Output of a DFT surrogate for materials that may not exist

When diamond(111) covered by V2H is calculated with ML-r²SCAN with HSE06 band edges (remark: this method failed a lab check), the ΦBn is 4.1 eV.

When trigonal Li4 N2 O1 in P3c1 is calculated with ML-r²SCAN, the static dielectric constant κ is 10.

When monoclinic As2 Mo3 Nb2 in C2/m is calculated with ML-r²SCAN, the ωp is 3.7 eV.

We ran ML-DD-RSH-CAM on Vac_O in tetragonal gallium vanadate (GaVO4) in I-4 (remark: further charges may be stable) and found that its transition level ε(1+/0) measured from the VBM is 5.1 eV.

When interstitial As in GaAlAs2 in R3m is calculated with ML-HSE06 (remark: further charges may be stable), the acceptor ionization energy (0/1−) is 1.0 eV.

When amorphous boron silicon magnesium oxynitride (Si/(B+Si+Mg) = 0.4, Mg/(B+Si+Mg) = 0.17, N/(N+O) = 0.5) is calculated with ML-r²SCAN with HSE06's shift (remark: a learned potential made the glass; this method failed a lab check), the predicted Tauc gap energy ET is 5.0 eV.

When the (11-2) surface of Eu3V2Cd2MoO12 in C2/c is calculated with ML-r²SCAN, the work function Φ is 4.0 eV.

When orthorhombic Ca1 Ga1 O4 Y1 in Pnma is calculated with ML-r²SCAN, the directionally averaged lattice thermal conductivity κl at 300 K for a monoisotopic composition (Peierls–Boltzmann equation, r2SCAN) is 10 W/m·K.

We ran ML-r²SCAN on Y18ZrI2O36 in R-3 and found that its formation energy is -3.4 eV atom⁻¹.

We ran ML-RPBE on monoclinic Au35 Ga4 In7 Y28 Zn3(31-1) in C2 and found that its RPBE-calculated hydrogen adsorption energy ΔE_H* is -0.4 eV.

When monoclinic K1 Rh5 S8 in C2/m is calculated with ML-r²SCAN, the formation energy is -0.7 eV atom⁻¹.

When the (100) surface of Zr2Co2SnTe in P-4m2 (from the bulk band edges) is calculated with ML-r²SCAN, the E_vac − E_VBM is 4.2 eV.

We ran ML-r²SCAN on monoclinic Cu1 Hf1 S3 Tl1(100) in P2_1/m and found that its E_vac − E_VBM is 3.9 eV.

We ran ML-HSE06 with spin-orbit coupling on triclinic Rb2 Sn1 Te4 in P-1 and found that its predicted band gap is 1.3 eV.

When tetragonal Al1 Os3 Si2 Zr3 in I-4 is calculated with ML-r²SCAN, the ωp is 2.4 eV.

We ran ML-r²SCAN on Li8Np4CoRh7Se24 in P-3m1 and found that its electron effective mass is 1.8 m0.

When amorphous Hf0.65Si0.16Zr0.11Mg0.08O1.92 is calculated with ML-r²SCAN with HSE06's shift (remark: a learned potential made the glass; this method failed a lab check), the predicted Tauc gap energy ET is 5.5 eV.

We ran ML-r²SCAN on trigonal O4 Sr14 V5 in P-3m1 and found that its formation energy is -0.9 eV atom⁻¹.

When monoclinic C7H5Cl2NO in P2_1/c is calculated with ML-r²SCAN+rVV10, the predicted band gap is 3.2 eV.

We ran ML-r²SCAN on La2MgNbO6 in R-3 and found that its optical dielectric constant calculated with r2SCAN is 5.3.

When orthorhombic La1 O3 Tm1 in Ibam is calculated with ML-r²SCAN+rVV10, the electron effective mass is 0.7 m0.

When Zr2ZnGa3 in Cm is calculated with ML-r²SCAN, the ωp is 3.5 eV.

We ran ML-r²SCAN+rVV10 with HSE06 band edges on S_As in monoclinic As3 Bi1 S6 in Cm (remark: further charges may be stable) and found that its transition level ε(1+/0) measured from the VBM is 0.6 eV.

We ran ML-r²SCAN+rVV10 on a neutral Ag vacancy in Rb2AgNbTe4 in Fddd (Ag-rich) and found that its defect formation energy is 1.2 eV.

We ran ML-HSE06 on orthorhombic ordered Hf0.75Zr0.25 in Pmm2 and found that its predicted band gap is 0.0 eV.

We ran ML-r²SCAN+rVV10 with HSE06 band edges on the hexagonal GdInO3(11-20)/tetragonal CuInS2(110) interface (remark: 4f levels left out) and found that its VBO (film − the substrate) is -2.0 eV.

When trigonal Bi1 Ca1 Lu1 O4 in P-3m1 is calculated with ML-r²SCAN, the elastic shear modulus is 33 GPa.

We ran ML-r²SCAN on cubic Al1 Bi1 O3 in Pm-3m and found that its static dielectric constant κ is 124.

We ran ML-r²SCAN+rVV10 with HSE06 band edges on Ag(111)/WSi2N4 monolayer (remark: this method failed a lab check) and found that its ΦBn is 0.7 eV.

When the Cu(111)–Ti-terminated Ti2GaC(0001) (211 MAX structure) interface is calculated with ML-r²SCAN+rVV10 (remark: this method failed a lab check), the work of separation W_sep is 4.3 J/m2.

When V_Se in triclinic ordered GeSe0.25Te0.75 in P-1 is calculated with ML-DD-RSH-CAM (remark: further charges may be stable), the acceptor ionization energy (0/1−) is 0.3 eV.

When Tm3Cu4ReSi in Pnma is calculated with ML-r²SCAN, the bulk elastic modulus is 115 GPa.